Predictions of a model fitted to DFT for real and hypothetical materials (not simulated directly):

ML-r2SCAN+rVV10 gives TaSi2(0001) [P6422] grown on ZrSi2(010) [Cmcm] a shortest distance across of 2.52 Å.
ML-r2SCAN+rVV10 gives ZnTe(110) [F-43m] grown on ZnGeN2(010) [Pna21] a shortest distance across of 1.93 Å.